Machine-learning estimates, not calculations

{"formula": "Fm-3m LaH2(110) on Cmcm Zr3AlN(001)", "xc": "surrogate r2SCAN+rVV10", "ideal work of separation (W_sep) [J/m2]": 1.4}
{"formula": "rhombohedral RbSmO2(0001) covered by chalcopyrite copper aluminum ditelluride (001)", "xc": "surrogate r2SCAN+rVV10", "ideal work of separation (W_sep) [J/m2]": 0.46}